ML-HSE06 gives amorphous Al65La35 oxide (remark: a learned potential made the glass) a predicted Eg (with band tails) of 5.23 eV. ML-HSE06 gives Ga74Si26 metallic glass (remark: a learned potential made the glass) a predicted gap without tail states of 2.00 eV. ML-HSE06 predicts that a-Si0.83Ti0.14La0.03O1.985 (remark: a learned potential made the glass) has a predicted Eg (with band tails) of 5.14 eV. ML-HSE06 gives amorphous Si23As20Se57 (remark: a learned potential made the glass) a predicted gap without tail states of 2.63 eV. ML-HSE06 predicts that a-Ga8S61Sb20Te11 (remark: a learned potential made the glass) has a predicted gap without tail states of 1.69 eV. ML-r2SCAN+D3 predicts that amorphous Ga16Sb8Se63S13 (remark: a learned potential made the glass) has a predicted gap without tail states of 1.23 eV. ML-HSE06 gives a-As44S13Se43 (remark: a learned potential made the glass) a predicted gap without tail states of 2.23 eV. ML-r2SCAN predicts that melt-quenched amorphous Si0.77Al0.13Y0.1Ox (remark: a learned potential made the glass) has a predicted Eg (with band tails) of 4.84 eV. ML-r2SCAN+D3 gives a-As15Sb27Se58 (remark: a learned potential made the glass) a predicted gap without tail states of 1.47 eV. ML-r2SCAN+D3 gives a-Sb15Se32Si23Te30 (remark: a learned potential made the glass) a predicted gap without tail states of 1.63 eV. ML-r2SCAN+D3 predicts that a-As12Ga12Se53Te23 (remark: a learned potential made the glass) has a predicted gap without tail states of 1.20 eV. ML-HSE06 predicts that a-Ti0.43Si0.32Zr0.25OxNy (N/(N+O) = 0.2) (remark: a learned potential made the glass) has a predicted Eg (with band tails) of 3.28 eV. ML-HSE06 predicts that a-As6Ga5Ge37S34Se18 (remark: a learned potential made the glass) has a predicted gap without tail states of 2.15 eV. ML-r2SCAN predicts that amorphous Al63Mg26Si11 oxide (remark: a learned potential made the glass) has a predicted Eg (with band tails) of 3.97 eV. ML-HSE06 gives a-Ge29S39Te32 (remark: a learned potential made the glass) a predicted gap without tail states of 1.86 eV. ML-r2SCAN gives a-Si0.45Ti0.42Al0.13OxNy (N/(N+O) = 0.22) (remark: a learned potential made the glass) a predicted Eg (with band tails) of 2.13 eV. ML-r2SCAN predicts that a-Si0.29Y0.28Sr0.24Al0.19O1.525 (remark: a learned potential made the glass) has a predicted Eg (with band tails) of 4.32 eV. ML-HSE06 predicts that a-Si0.7Mg0.3OxNy (N/(N+O) = 0.21) (remark: a learned potential made the glass) has a predicted Eg (with band tails) of 4.54 eV. ML-HSE06 predicts that a-S30Sb46Si24 (remark: a learned potential made the glass) has a predicted gap without tail states of 1.68 eV. ML-r2SCAN gives a-Al0.34La0.32Mg0.24Si0.1O1.43 (remark: a learned potential made the glass) a predicted Eg (with band tails) of 4.08 eV. ML-r2SCAN predicts that amorphous Si43Y35Sc22 oxynitride with 21% N (remark: a learned potential made the glass) has a predicted Eg (with band tails) of 3.51 eV. ML-r2SCAN+D3 gives a-Ga11Ge33S56 (remark: a learned potential made the glass) a predicted gap without tail states of 1.99 eV. ML-r2SCAN+D3 predicts that a-As25S43Sb21Te11 (remark: a learned potential made the glass) has a predicted gap without tail states of 1.57 eV. ML-HSE06 predicts that amorphous Si88Mg8Sc4 oxynitride with 18% N (remark: a learned potential made the glass) has a predicted Eg (with band tails) of 4.70 eV.